crystal & functional & electron barrier [eV] \\
\hline
Pt(001) on Y2Si2O7(111) (thortveitite structure) & ML-r2SCAN+rVV10 with HSE06 band edges & 3.26 \\